crystal; space group; functional; remark; result
RhPd6Zn; P4/mmm; ML-r²SCAN; -; predicted band gap 0.0 eV
Na2NpO6Y; P-3m1; ML-r²SCAN; without LO-TO splitting; highest zone-center phonon 757 cm-1